Surrogate-model predictions

polar orthorhombic HfO2, C atom occupying an O site paired with Cd substituting for Hf by surrogate HSE06 -> binding energy (positive if they attract) (C_O(+4) + Cd_Hf(-2) → C_O–Cd_Hf(+2)) 3.02 eV
4H-CSi, Re-for-C substitution neighboring a vanadium-for-Si substitution by estimated HSE06 (remark: shallow levels aren't counted) -> (0/+1) charge transition level above the VBM 2.1 eV
wurtzite GaN, interstitial Sn atom [0] by ML-predicted r2SCAN -> energy barrier for diffusion (excluding formation) 1.45 eV
zinc-blende GaSb, Cu_Ga bound to a nearest-neighbour Ga vacancy carrying total charge +1 by ML-estimated HSE06 -> long-range migration barrier 1.28 eV
zinc-blende CdTe (F-43m), first-neighbour pair formed by the I_Te substitutional defect and Ge on the Cd sublattice by estimated HSE06 -> fixed-charge binding energy (q = +1) 0.45 eV
rhombohedral LaAlO3 (R-3c), N on O's site next to W on Al's site by ML-predicted HSE06 (remark: shallow levels aren't counted) -> depth of the +6/+4 level below the CBM 4.59 eV
quartz-type GeO2, Cd occupying one Ge site and an empty O lattice site on neighbouring sites by surrogate HSE06 -> stabilization energy of the pair in Cd_Ge(0) + v_O(+2) → Cd_Ge–v_O(+2) 1.77 eV
hexagonal La2O3, C at a site normally held by La immediately neighbouring Na substituting for La by estimated HSE06 -> complex binding energy with E_F at mid-gap 0.58 eV